A fitted model's guesses for real and hypothetical materials

When MnNi15 (Pm-3m) is calculated with ML-r2SCAN, the ω_p is 6.26 eV. We ran ML-r2SCAN on OsRu (R32) and found that its ω_p is 6.82 eV. We ran ML-r2SCAN on YCoPdAu2 (P4mm, No. 99) and found that its ω_p is 3.77 eV. When Zr10AlTe5As3 (F-43m) is calculated with ML-r2SCAN, the ω_p is 1.93 eV. We ran ML-r2SCAN on Pd2Ag4Pt3 (C2/m, No. 12) and found that its ω_p is 4.58 eV. We ran ML-r2SCAN on Zr2TaCu6 (P6/mmm, No. 191) and found that its ω_p is 4.38 eV. We ran ML-r2SCAN on Pt6GaSn (I-42m) and found that its ω_p is 3.01 eV. We ran ML-r2SCAN on Ti2NbFe5B2 (P4/mbm, No. 127) and found that its ω_p is 2.24 eV. We ran ML-r2SCAN on ThNiSi2 (Cmcm) and found that its ω_p is 3.93 eV. We ran ML-r2SCAN on YLa2B18 (P4/mmm, No. 123) and found that its ω_p is 4.97 eV. When Ta2Sn2Ge2Ir3Rh3 (Cmmm, No. 65) is calculated with ML-r2SCAN, the ω_p is 3.62 eV. When YScAu2Ge (Cmmm) is calculated with ML-r2SCAN, the ω_p is 3.64 eV. When DyFeGe2 (Cmcm, No. 63) is calculated with ML-r2SCAN, the ω_p is 2.92 eV. When Li3Cu2Al3 (R3m) is calculated with ML-r2SCAN, the ω_p is 6.60 eV. When ScRu4As2 (P42/mnm, No. 136) is calculated with ML-r2SCAN, the ω_p is 3.20 eV. We ran ML-r2SCAN on SrMg6Nb3Zn6Pd (Pmm2, No. 25) and found that its ω_p is 2.89 eV. When In3C2 (P2/m, No. 10) is calculated with ML-r²SCAN, from the Fermi surface, the mean plasma frequency is 5.15 eV. We ran ML-r2SCAN on Be3RuN (Cmcm, No. 63) and found that its ω_p is 4.25 eV. We ran ML-r2SCAN on epsilon-Fe2N-type ditungsten carbide and found that its ω_p is 4.93 eV. We ran ML-r2SCAN on ZrGaPd3Ru2 (Pc) and found that its ω_p is 3.10 eV. We ran ML-r2SCAN on Rh5Ru (Pmma) and found that its ω_p is 7.63 eV. When Sm2Mn2Si15 (R-3m, No. 166) is calculated with ML-r2SCAN, the ω_p is 2.01 eV. We ran ML-r2SCAN on La3Ga2Al (P4/mmm, No. 123) and found that its ω_p is 3.32 eV. When Ba2Zn3In7Sn9Pt3 (P6/mmm, No. 191) is calculated with ML-r2SCAN, the ω_p is 3.35 eV.